Estimates, from a fitted model

# ML-estimated atomic volume Ω [Å³]
LiRbCr$_{2}$O$_{7}$ = 15.66
NaTeH$_{3}$C$_{5}$O [P2$_{1}$/c, #14] = 13.58
Rb$_{2}$GeW$_{3}$O$_{8}$ = 14.09
KYbO$_{2}$ = 15.27
Co4Tl3Br5I6 = 32.5
Na5In4Ni2 = 24.1
Br$_{4}$C$_{4}$H$_{8}$Sn = 16.19
HoZnO$_{3}$ = 12.32